Estimates for ideal, clean interfaces

[estimated r2SCAN+rVV10] CuInTe2 (001) (I-42d)/NbRuSb (100) (F-43m): work of separation W_sep = 1.78 J m⁻²
[estimated r2SCAN+rVV10] PdCoO2 (01-12) (R-3m)/InN (11-20) (P63mc) (remark: this method failed a lab check: work of separation): work of separation W_sep = 1.73 J m⁻²
[estimated r2SCAN+rVV10] Ti2GaN (0001) (P63/mmc)/AlP (110) (F-43m) (remark: this method failed a lab check: work of separation): work of separation W_sep = 3.08 J m⁻²
[estimated r2SCAN+rVV10] NiSi2 (111) (Fm-3m)/V6C5 (0001) (P3112): work of separation W_sep = 3.27 J m⁻²
[estimated r2SCAN+rVV10] TiAl3 (001) (I4/mmm)/SrSnO3 (010) (Pnma) (remark: this method failed a lab check: work of separation): work of separation W_sep = 2.96 J m⁻²
[estimated r2SCAN+rVV10] TiAl3 (101) (I4/mmm)/In2Si2O7 (110) (C2/m) (remark: this method failed a lab check: work of separation): work of separation W_sep = 2.65 J m⁻²
[estimated r2SCAN+rVV10] Ir (001) on a baddeleyite-structured HfO2 (001) substrate (remark: this method failed a lab check: a work of adhesion's change between two substrates): work of separation W_sep = 1.82 J m⁻²
[estimated r2SCAN+rVV10] CoSi (100) (P213)/ZnAl2Te4 (100) (I-4) (remark: this method failed a lab check: work of separation): work of separation W_sep = 0.65 J m⁻²
[estimated r2SCAN+rVV10] Ir (110) (Fm-3m)/BaSiN2 (010) (Cmce) (remark: this method failed a lab check: work of separation): work of separation W_sep = 1.05 J m⁻²
[estimated r2SCAN+rVV10] P63/mcm Sc5Si3(10-10) on Pm-3m SrHg(100): work of separation W_sep = 1.96 J m⁻²
[estimated r2SCAN+rVV10] Zr2Si (101) (I4/mcm)/Ti2GaC (0001) (P63/mmc): work of separation W_sep = 3.55 J m⁻²
[estimated r2SCAN+rVV10] ScAl3 (111) (Pm-3m)/BaAl2O4 (0001) (P6322) (remark: this method failed a lab check: work of separation): work of separation W_sep = 1.61 J m⁻²
[estimated r2SCAN+rVV10] TaMoN (001) (P4/nmm)/Hf2Si (211) (I4/mcm): work of separation W_sep = 2.48 J m⁻²
[estimated r2SCAN+rVV10] Sc2C (01-11) (P-3m1)/LaMg (100) (Pm-3m): work of separation W_sep = 1.45 J m⁻²
[estimated r2SCAN+rVV10] TbHg (100) (Pm-3m)/ThGe (100) (Fm-3m): work of separation W_sep = 2.06 J m⁻²
[estimated r2SCAN+rVV10] Fd-3m LaPt2(100) on Fm-3m CsH(100) (remark: this method failed a lab check: work of separation): work of separation W_sep = 1.01 J m⁻²
[estimated r2SCAN+rVV10] NbAs2 (20-1) (C2/m)/CuAl2 (110) (I4/mcm): work of separation W_sep = 2.04 J m⁻²
[estimated r2SCAN+rVV10] NbRu (101) (P4/mmm)/WC (10-10) (P-6m2): work of separation W_sep = 5.23 J m⁻²
[estimated r2SCAN+rVV10] W (110) (Im-3m)/YB2 (11-20) (P6/mmm): work of separation W_sep = 3.88 J m⁻²
[estimated r2SCAN+rVV10] Ta5B6 (010) (Cmmm)/SrSn (001) (Cmcm): work of separation W_sep = 2.15 J m⁻²
[estimated r2SCAN+rVV10] Pd (001) on a Hf-terminated HfB2 (0001) substrate (remark: this method has passed no lab check, and failed one on pairs that react): work of separation W_sep = 5.95 J m⁻²
[estimated r2SCAN+rVV10] Nb3Te4 (10-10) (P63/m)/InTaO4 (110) (P2/c) (remark: this method failed a lab check: work of separation): work of separation W_sep = 1.33 J m⁻²
[estimated r2SCAN+rVV10] InP (100) (F-43m)/BiOCl (001) (P4/nmm): work of separation W_sep = 0.23 J m⁻²
[estimated r2SCAN+rVV10] GdTaO4 (001) (P2/c)/CaWO4 (001) (I41/a): work of separation W_sep = 2.03 J m⁻²